ML-r2SCAN+U predicts that MgGaVO4 in P41 has a site magnetic moment (max.) of 1.51 μ_B. ML-r2SCAN+U gives Ni3OsO5 in #143 a site magnetic moment (max.) of 1.67 μ_B.